Provenance: each value below was estimated by a machine-learned model emulating the named method, and none was calculated or measured. Some random noise has been added.

If you need the defect-pair binding energy (all species neutral, positive for attraction) for an extra Li atom between lattice sites immediately neighbouring F substituting for P in InP (F-43m), ML-predicted HSE06 gives 1.1 eV.
ML-predicted r2SCAN interface segregation energy (lowest-energy interface site minus semiconductor bulk site) for an extra S atom between lattice sites in the interfacial region of Yb (fcc)/Si(110) (remark: an idealized interface): about -4.9 eV.
The value we adopt for the ML-predicted r2SCAN+rVV10 relaxed interfacial work of separation of an overlayer of Ni(111) on TaN-ended TaN(11-21) (ε-TaN structure) with 1.1e15 O atoms per square centimetre at the buried interface (remark: this method has passed no lab check, and failed one on pairs that react) is 1.16 J/m2.
With the ML-predicted HSE06 functional, the binding energy for anatase TiO2 containing Cl substituting for O and the Bi-on-O substitution as nearest neighbours (remark: all defects neutral) works out to about 2.5 eV.
Within the ML-predicted HSE06 approximation, the binding energy (cost of moving the two defects far apart, all species neutral) for a complex of vanadium at a site normally held by Si and the Ru interstitial at nearest-neighbour separation in silicon takes the value 1.64 eV.
For the segregation energy of the C interstitial at the interface of Si(110) with an overlayer of GdSi (remark: an idealized interface), ML-predicted r2SCAN yields about -3.0 eV.
What does ML-predicted r2SCAN+rVV10 give for the relaxed separation energy per unit area of a film of Re(0001) on tungsten carbide-type MoC(10-10) with 9.8e14 C atoms per square centimetre at the interface (remark: this method has passed no lab check, and failed one on pairs that react)? 4.0 J/m².
The ML-predicted HSE06 result for the complex binding energy (sum of the two neutral formation energies minus that of the neutral pair) of zinc-blende ZnS with O at a site normally held by S sitting right next to B occupying one Zn site is 0.96 eV.
Q: What is the ML-predicted r2SCAN interfacial work of separation (both surfaces relaxed, impurity retained by the one that binds it more strongly) for an interface holding F at a dose of 6.1e14 cm^-2 between Ir(111) and delafossite-type PtCoO2(11-20) (remark: not checked against measurements)? A: 1.4 J/m2.
Applied to Sb(0001) on PdCoO2(01-12) (delafossite structure) with Cl at 0.88 monolayer coverage where the two meet (remark: not checked against measurements), ML-predicted r2SCAN gives the relaxed film-substrate work of separation as 0.4 J/m².
For a system consisting of the nearest-neighbour pair of the Ag_i defect and the Ru_i defect in Al2O3 (R-3c), the ML-predicted HSE06 pair binding strength (energy by which the neutral pair lies below its separate neutral constituents) is about 0.1 eV.
The ML-predicted HSE06 value of the trapping energy (energy released when the neutral cluster binds one more neutral interstitial) for a single Zr interstitial trapped by the Al2V complex in silicon is about 1.85 eV.
